Estimated by a model fitted to DFT

ML-estimated r2SCAN+rVV10 predicts that Au (100) deposited on tetragonal ZrO₂ (001) (remark: this method failed a lab check: work of separation) has a work of separation of 0.7 J m⁻².
ML-estimated r2SCAN+rVV10 predicts that a Mg (0001)/TiO2-terminated SrTiO₃ (001) (cubic perovskite type) stack (remark: this method failed a lab check: a work of adhesion's change between two substrates) has a work of separation of 1.3 J m⁻².
ML-estimated r2SCAN+rVV10 predicts that Fd-3m TiW(110) [bcc (110)] on Pnma NiGe(001) has a work of separation of 3.7 J m⁻².
ML-estimated r2SCAN+rVV10 predicts that Cr₂AlC (0001) deposited on InTe (111) has a work of separation of 2.6 J m⁻².
ML-estimated r2SCAN+rVV10 gives Bi₂O₂Te (112) deposited on RbAgO (110) a work of separation of 0.6 J m⁻².
ML-estimated r2SCAN+rVV10 gives C2/c Pd5B2(100) on I4/mcm CuAl2(110) a work of separation of 3.6 J m⁻².
ML-estimated r2SCAN+rVV10 predicts that Cu₂O (110) deposited on Ag₂SeO₄ (011) has a work of separation of 1.6 J m⁻².
ML-estimated r2SCAN+rVV10 gives MnGa (001) deposited on MgSiAs₂ (101) (remark: this method failed a lab check: work of separation) a work of separation of 2.1 J m⁻².
ML-estimated r2SCAN+rVV10 gives ScRh₃ (110) deposited on Pb₂O₃ (100) (remark: this method failed a lab check: work of separation) a work of separation of 2.5 J m⁻².
ML-estimated r2SCAN+rVV10 predicts that NbB₂ (10-11) deposited on CaZnF₄ (112) (remark: this method failed a lab check: work of separation) has a work of separation of 1 J m⁻².
ML-estimated r2SCAN+rVV10 predicts that Fm-3m Cu(110) on P42/mnm FeGa3(101) (remark: this method failed a lab check: work of separation) has a work of separation of 3.2 J m⁻².
ML-estimated r2SCAN+rVV10 predicts that Nb₂C (100) deposited on MgGeP₂ (110) (remark: this method failed a lab check: work of separation) has a work of separation of 2.6 J m⁻².
ML-estimated r2SCAN+rVV10 gives I4/mcm Hf2Si(211) on Fm-3m Ag(110) a work of separation of 2.5 J m⁻².
ML-estimated r2SCAN+rVV10 gives P6/mmm YCo5(0001) on R-3c Fe2O3(0001) (remark: this method failed a lab check: work of separation) a work of separation of 2.5 J m⁻².
ML-estimated r2SCAN+rVV10 predicts that hexagonal ZnS (0001)A [4H polytype] deposited on NaErS₂ (0001) has a work of separation of 0.4 J m⁻².
ML-estimated r2SCAN+rVV10 gives I4/mcm BaTe2(101) on C2/c Y2SiO5(10-1) a work of separation of 0.9 J m⁻².
ML-estimated r2SCAN+rVV10 gives Fm-3m Na2O(110) on P-3m1 Ag2BaS2(0001) a work of separation of 1 J m⁻².
ML-estimated r2SCAN+rVV10 predicts that Fm-3m Cu(111) on Cmcm NbB(111) has a work of separation of 3.7 J m⁻².
ML-estimated r2SCAN+rVV10 predicts that cubic ZrO₂ (111) deposited on BeSe (111)A has a work of separation of 1.8 J m⁻².
ML-estimated r2SCAN+rVV10 gives Ti₃Al (0001) deposited on InF₃ (0001) (remark: this method failed a lab check: work of separation) a work of separation of 3.1 J m⁻².
ML-estimated r2SCAN+rVV10 predicts that BeO₂H₂ (001) deposited on P (010) has a work of separation of 0.3 J m⁻².
ML-estimated r2SCAN+rVV10 predicts that R32 Ni3Se2(01-12) on I-42d CuInS2(101) (remark: this method failed a lab check: work of separation) has a work of separation of 0.7 J m⁻².
ML-estimated r2SCAN+rVV10 predicts that TaO₂ (100) deposited on RbI (110) (remark: this method failed a lab check: work of separation) has a work of separation of 0.5 J m⁻².
ML-estimated r2SCAN+rVV10 predicts that Ba₂Bi₂O₅ (100) deposited on Sr₃Ti₂O₇ (001) has a work of separation of 0.5 J m⁻².